Calculated results with some random noise added

polar orthorhombic hafnium oxide, Au$_{i}$ diffusion, 1- charge state by approximate HSE06 (remark: In r2SCAN a form with the displaced host atom further from the guest, or the host further rearranged, lies up to 0.1 eV below the lowest compact form) => [0 0 1] migration barrier 1.09 eV